Surrogate-model predictions

| Compound | Symmetry | System | Theory | Result |
|---|---|---|---|---|
| TiO2 | - | P_O + V_O complex [+1], rutile | ML-predicted r2SCAN | energy barrier for diffusion (excluding formation) 1.69 eV |
| Al2O3 | C2/m | interstitial tellurium diffusion, θ-phase, charge 0 | ML-predicted r2SCAN | diffusion barrier 0.24 eV |
| tin(II) oxide | #129 | vanadium diffusing interstitially, tetragonal, 2+ charge state | surrogate HSE06 | migration barrier 0.98 eV |
| Y3Al5O12 | Ia-3d | interstitial B diffusion, garnet, charge -1 | ML-predicted HSE06 | activation energy for migration 1.39 eV |
| SiC | F-43m | interstitial Ta atoms in charge state 0, 3C | ML-HSE06 | migration barrier 1.66 eV |
| Ga2O3 | C2/m | Ga-site Sr with an adjacent Ga vacancy carrying total charge -4, β-phase | ML-HSE06 | rate-limiting migration barrier 2.32 eV |
| bixbyite yttrium(III) oxide | Ia-3, no. 206 | interstitial vanadium diffusion, triply positive | estimated r2SCAN | migration barrier 1.96 eV |
| TaN | P-6m2 | sodium hopping via vacancies, WC-type, on N's site, paired with a vacancy of N | estimated r2SCAN | energy barrier for diffusion (excluding formation) 4.37 eV |